Learned estimates of DFT results for materials that may not exist (not simulated directly).

* orthorhombic CaInO(BO₃) in #62, B diffusion via vacancies, ion charge: 2, path: the easiest: ML-r2SCAN on a learned potential's paths migration barrier 1.8 eV